Neural-network predictions.

[ML-DFT-r2SCAN] cubic B3RhO6(111) (space group Ia-3): ionization potential (IP) = 6.41 eV
[ML-r2SCAN+U+rVV10] Co2O(VO3)4 (space group C2), (20-1) surface: ionization potential (IP) = 8.34 eV
[ML-r2SCAN+rVV10] tetragonal ordered Cd0.5Zn0.5S2(210) (space group P-4): ionization potential (IP) = 5.73 eV
[ML-r2SCAN+rVV10] tetragonal ordered In0.5Al0.5Sb(112) (space group P-4m2): ionization potential (IP) = 4.95 eV
[ML-DFT-r2SCAN] cubic K2WO6Te(100) (space group P213): ionization potential (IP) = 5.73 eV
[ML-DFT-r2SCAN] monoclinic Ru2ZnBa3O9(010) (space group C2/m): ionization potential (IP) = 4.64 eV
[ML-r2SCAN+rVV10] orthorhombic TiRb2O3(001) (space group Pnma): ionization potential (IP) = 4.01 eV
[ML-DFT-r2SCAN] tetragonal MgBeSe2O8(120) (space group P-4): ionization potential (IP) = 8.37 eV
[ML-DFT-r2SCAN] orthorhombic Ga6MgSr2Se7S5(112) (space group Imm2): ionization potential (IP) = 5.99 eV
[ML-r2SCAN+U+rVV10] monoclinic Ta2Fe4O9(20-1) (space group Cc): ionization potential (IP) = 4.76 eV
[ML-DFT-r2SCAN] monoclinic Ti2GeO5(11-1) (space group C2/c): ionization potential (IP) = 5.98 eV
[ML-r2SCAN+rVV10] orthorhombic PaGaO4(011) (space group Cmcm): ionization potential (IP) = 7.16 eV
[ML-r2SCAN+rVV10] orthorhombic ScLa3O6(110) (space group Cmc21): ionization potential (IP) = 4.92 eV
[ML-DFT-r2SCAN] monoclinic BiNa2SbSe4(20-1) (space group C2): ionization potential (IP) = 4.85 eV
[ML-r2SCAN+U] rhombohedral MgF3(01-12) (space group R-3): ionization potential (IP) = 9.74 eV
[ML-DFT-r2SCAN] tetragonal ordered Mg0.75Zn0.25O(110) (space group P4/mmm): ionization potential (IP) = 4.80 eV
[ML-DFT-r2SCAN] LaBi16Sc15O48 (space group R3), (01-12) surface: ionization potential (IP) = 5.26 eV
[ML-r2SCAN+rVV10] monoclinic Mg5Cs2Ge2Te6Se4(100) (space group C2/c): ionization potential (IP) = 4.91 eV
[ML-DFT-r2SCAN] monoclinic Al2Cd4AgFrO8(001) (space group P21/c): ionization potential (IP) = 4.07 eV
[ML-DFT-r2SCAN] monoclinic Gd2Si2O7(001) (space group P21): ionization potential (IP) = 6.84 eV
[ML-r2SCAN+rVV10] rhombohedral HoCsS2(0001) (space group R-3m) (remark: 4f levels left out): ionization potential (IP) = 1.80 eV
[ML-DFT-r2SCAN] pyrite-type ZnO2(100): ionization potential (IP) = 5.40 eV
[ML-DFT-r2SCAN] monoclinic NbHoO4(11-1) (space group P2/c) (remark: 4f levels left out): ionization potential (IP) = 7.28 eV
[ML-r2SCAN+rVV10] MgZnSb4 (space group P-3), (0001) surface: ionization potential (IP) = 4.63 eV
[ML-r2SCAN+rVV10] monoclinic GeO4Se(100) (space group C2/m): ionization potential (IP) = 7.92 eV
[ML-DFT-r2SCAN] rhombohedral NaK2Br3O9(10-14) (space group R-3c): ionization potential (IP) = 6.64 eV
[ML-DFT-r2SCAN] ErMoO4Br (space group C2/c), (31-1) surface (remark: 4f levels left out): ionization potential (IP) = 7.36 eV
[ML-r2SCAN+rVV10] monoclinic ordered GeSe0.5S0.5(10-1) (space group P21/c): ionization potential (IP) = 5.11 eV
[ML-DFT-r2SCAN] monoclinic ordered Sc2Sn0.25Si1.75O7(010) (space group Cm): ionization potential (IP) = 6.61 eV
[ML-r2SCAN+rVV10] orthorhombic AcLaO2Te(100) (space group Pmmn): ionization potential (IP) = 3.83 eV
[ML-DFT-r2SCAN] orthorhombic GaLiH4(100) (space group Cmcm): ionization potential (IP) = 7.23 eV
[ML-DFT-r2SCAN] monoclinic RhCuBPO6(010) (space group Cc): ionization potential (IP) = 5.72 eV